1. amorphous 64Ta2O5-36La2O3 (mol%): ML-r²SCAN+rVV10 (remark: a learned potential made the glass) density 7.37 g/cm³
2. amorphous 58ZrO2-28TiO2-14HfO2 (mol%): ML-r²SCAN+rVV10 (remark: a learned potential made the glass) density 5.70 g/cm³
3. amorphous Si53Ba47 oxide: ML-r²SCAN+rVV10 (remark: a learned potential made the glass) density 4.17 g/cm³
4. amorphous Ge52Sn5Si43: ML-r²SCAN+rVV10 (remark: a learned potential made the glass) density 4.57 g/cm³
5. amorphous In39Ba33Sn16Mo12 oxide: ML-r²SCAN+rVV10 (remark: a learned potential made the glass) density 6.04 g/cm³
6. amorphous Sb51Sn49 oxide: ML-r²SCAN+rVV10 (remark: a learned potential made the glass) density 6.15 g/cm³
7. amorphous 52Lu2O3-48Y2O3 (mol%): ML-r²SCAN+rVV10 (remark: a learned potential made the glass) density 7.24 g/cm³
8. a-Zr12Sb11Te5In72: ML-r²SCAN+rVV10 (remark: a learned potential made the glass) density 6.68 g/cm³
9. Fe46Hf27Si13Co14 metallic glass: ML-r2SCAN meta-GGA (remark: a learned potential made the glass) density 10.10 g/cm³
10. amorphous In79Sn13Mo8 oxide: ML-r²SCAN+rVV10 (remark: a learned potential made the glass) density 6.79 g/cm³
11. amorphous Ir47Sb40La13 oxide: ML-r²SCAN+rVV10 (remark: a learned potential made the glass) density 7.01 g/cm³
12. a-Ge39Sb28Te21Se12: ML-r²SCAN+rVV10 (remark: a learned potential made the glass) density 5.54 g/cm³
13. amorphous Zn85Zr15 oxide: ML-r²SCAN+rVV10 (remark: a learned potential made the glass) density 5.53 g/cm³
14. amorphous Sn76Ta24 oxide: ML-r²SCAN+rVV10 (remark: a learned potential made the glass) density 6.92 g/cm³
15. a-Mo80Ti16N4: ML-r2SCAN meta-GGA (remark: a learned potential made the glass) density 8.99 g/cm³
16. amorphous 75TiO2-8.7Ta2O5-16.3GeO2 (mol%): ML-r²SCAN+rVV10 (remark: a learned potential made the glass) density 4.73 g/cm³
17. a-Sb43W23S34: ML-r²SCAN+rVV10 (remark: a learned potential made the glass) density 6.80 g/cm³
18. a-Al0.82Si0.18O0.698N0.595: ML-r²SCAN+rVV10 (remark: a learned potential made the glass) density 3.08 g/cm³
19. a-Zr0.76Y0.24O0.184N1.131: ML-r²SCAN+rVV10 (remark: a learned potential made the glass) density 5.43 g/cm³
20. amorphous Hf49Nb28Ti23 oxide: ML-r²SCAN+rVV10 (remark: a learned potential made the glass) density 6.75 g/cm³
21. a-P30Ga44Ge26: ML-r²SCAN+rVV10 (remark: a learned potential made the glass) density 4.83 g/cm³
22. amorphous Hf57Al38La5 oxide: ML-r²SCAN+rVV10 (remark: a learned potential made the glass) density 7.38 g/cm³
23. amorphous Zr50Cu50 oxide: ML-r²SCAN+rVV10 (remark: a learned potential made the glass) density 5.62 g/cm³
24. amorphous 71.3TeO2-17Nb2O5-11.7WO3 (mol%): ML-r²SCAN+rVV10 (remark: a learned potential made the glass) density 5.34 g/cm³
25. amorphous Si68C18Mg8Ba6 oxide: ML-r²SCAN+rVV10 (remark: a learned potential made the glass) density 2.57 g/cm³
26. amorphous Si75Ni25 oxynitride with 58% N: ML-r²SCAN+rVV10 (remark: a learned potential made the glass) density 3.23 g/cm³
27. Ta31Co33Al23Zr13 metallic glass: ML-r2SCAN meta-GGA (remark: a learned potential made the glass) density 10.05 g/cm³
28. amorphous Sc34Ga24Se27Te15: ML-r²SCAN+rVV10 (remark: a learned potential made the glass) density 4.77 g/cm³
29. amorphous 46.2Lu2O3-24.8Ga2O3-29.1HfO2 (mol%): ML-r²SCAN+rVV10 (remark: a learned potential made the glass) density 8.29 g/cm³
30. amorphous Si70Mo18Zr12 oxynitride with 5% N: ML-r²SCAN+rVV10 (remark: a learned potential made the glass) density 3.07 g/cm³
31. amorphous Sn62In38 oxide: ML-r²SCAN+rVV10 (remark: a learned potential made the glass) density 6.70 g/cm³
32. amorphous 40.9La2O3-33Li2O-26.1SrO (mol%): ML-r²SCAN+rVV10 (remark: a learned potential made the glass) density 5.17 g/cm³